Approximate values: calculated results with some random noise added.

In the approximate PBE0 description of O on F's site in CaF2 (Fm-3m), the charge-state transition level (0/-1) referenced to the VBM is 4.66 eV.
Approximate HSE | C on N's site next to Ge on Si's site in β-Si3N4 (P63/m) | binding energy for neutral pair from neutral constituents (> 0 is attractive) | about 0.29 eV
Question: For Sr solute in Ru at 400 K, what is the most negative segregation energy in approximate r²SCAN? Answer: -2.5 eV.
In the approximate HSE description of Cd replacing Al, Ga or In at the interface of In0.5Al0.5P grown on (001) In0.5Ga0.5P (sheet concentration of 1.55×10¹⁴ atoms/cm²), the energy to transfer the dopant from the In0.5Ga0.5P interior to the interface is about 0.01 eV.
Question: For migration of the Re_Al–V_Al pair in aluminium (Al) (Fm-3m, No. 225, fcc) (remark: The lowest form has the vacancy as far from the guest as the definition allows, so they may repel, and be kept together only by the definition), what is the E_bind of the vacancy-impurity complex (attractive if > 0) in approximate r²SCAN? Answer: about 0.0 eV.
Result for an In0.4375Ga0.5625P0.875Sb0.125/Al0.375Ga0.625As0.625P0.375 heterostructure grown on GaAs(001), approximate HSE06 with spin–orbit coupling level, conduction band offset of the second layer with respect to the first layer: about 0.41 eV.
Using approximate r²SCAN, we find that the grain-boundary segregation free energy ΔG_seg for Ba solute in Cu at 650 K is about -2.45 eV.
Q: What is the approximate r²SCAN+rVV10 with HSE06 band edges conduction band offset of the top layer with respect to the bottom layer for MoS2 on ZrNBr? A: 0.1 eV.
At the approximate r²SCAN level, the W_sep (unrelaxed) for crystalline WZrN2/Al2O3 (remark: a learned potential made the glass) is about 1.37 J m-2.
Applied to Ge on (001)-oriented Si0.25Ge0.75 with Sn occupying Ge or Si lattice sites at the interface (sheet concentration of 1.59×10¹⁴ atoms/cm²) (remark: the alloy is an ordered stand-in), approximate r²SCAN gives the energy change on moving the impurity from bulk germanium to the interface as 0.0 eV.
If you need the metastable charge-state transition level (-2/-3) referenced to the VBM for interstitial H next to interstitial O in cubic Y2O3 (Ia-3), approximate r²SCAN gives about 2.01 eV.
Approximate r²SCAN with HSE06 band edges | LaPt5 on AlN(000-1) (remark: this method failed its lab check) | φ_Bn | 3.69 eV
Approximate r²SCAN puts the W_sep (unrelaxed) for crystalline Nb3Al/HfO2, with 4.5 interfacial O atoms per nm² (remark: a learned potential made the glass) at 2.80 J m-2.
For Zn substituting for Ge or Si at the Si0.5Ge0.5/Si(110) heterointerface (sheet concentration of 1.19×10¹⁴ atoms/cm²) (remark: the alloy is an ordered stand-in), we find the approximate HSE energy change on moving the impurity from bulk silicon to the interface to be -0.53 eV.
Applied to I-42d CuAlSe2(110) on Fm-3m PbSe(110), approximate r²SCAN+rVV10 with HSE06 band edges gives the conduction band offset of the film with respect to the substrate as about 2.04 eV.
